Machine-learning estimates for materials that may not exist.

V2AlC/AlGaSb2(110)
functional: ML-DFT-r2SCAN
specific interface energy γ_i: 1.09 J m-2

ScSi on GaSb(110)
functional: ML-DFT-r2SCAN
specific interface energy γ_i: 0.36 J m-2